Machine-learning estimates, not calculations

{"compound": "rhombohedral LaAlO3", "system": "interstitial As atoms in the -1 charge state", "method": "ML-estimated r2SCAN", "migration barrier [eV]": 0.99}
{"compound": "monoclinic ZrO2", "space_group": "P21/c", "system": "1NN complex of interstitial Be with the Ga_Zr substitutional defect", "method": "ML-HSE06", "neutral-state association energy [eV]": 4.07}
{"compound": "wurtzite GaN", "system": "Ag_Ga-Mn_Ga complex", "method": "ML-predicted HSE06", "remark": "shallow levels aren't counted", "+1/0 thermodynamic level (from VBM) [eV]": 0.73}
{"compound": "4H-SiC", "space_group": "P63mc", "system": "As in place of one Si atom next to substitutional Hf on the C sublattice", "method": "ML-HSE06", "remark": "shallow levels aren't counted", "+2/+1 level relative to the VBM [eV]": 0.88}